Neural-network predictions for real and hypothetical materials:

When La$_{12}$Y$_4$MgIn$_3$Te$_4$C$_8$ (Pmm2) is calculated with ML-DFT (r2SCAN), the predicted band gap is 0.0 eV.